crystal; symmetry; case; functional; remark; result
Zr₆Be₂Al₅B₅; P6̄2m; -; ML-DFT (PBEsol); -; bulk modulus 149 GPa
PtTe contact on silicon(001), with Y segregated at the interface; -; -; ML-r²SCAN with HSE06 band edges; this method failed a lab check; electron barrier 0.49 eV
Ti₄GaSb; P4/mcc; -; ML-DFT (r2SCAN); -; predicted band gap 0.00 eV
B4Mo3C; P2/c; B migration by the vacancy mechanism, path: the easiest; ML-r²SCAN on a learned potential's paths; -; migration barrier 1.23 eV